Predictions of a model fitted to DFT for real and hypothetical materials (not simulated directly)

## amorphous Y32.8Si7.1Mg2.1O42.9N15.1
an ML model of a learned potential results
mass density (ρ): 4.72 g cm⁻³

## bcc Na(100)/tetragonal Mn2Au(001) interface
ML-r2SCAN+rVV10 results
remark: this method failed a lab check
work of interfacial separation: 1.36 J/m2

## Ca3SeF3 (space group R-3)
ML-DFT-r2SCAN results
shear modulus: 32.7 GPa

## interface of β-AlGa0.5In0.5O3 with β-Ga1.5In0.5O3, (−201) orientation, at the in-plane lattice constant of β-Al1.25In0.25Ga0.5O3
an ML model of a dielectric-dependent hybrid + SOC results
remark: this method failed a lab check
barrier height for holes going from β-AlIn0.5Ga0.5O3 to β-In0.5Ga1.5O3: -0.12 eV